Machine-learning estimates, not calculations

CdZnTe2 (100) [zincblende (110)]/BPO4 (100) / ML-r2SCAN+rVV10 / work of separation: 0.44 J/m^2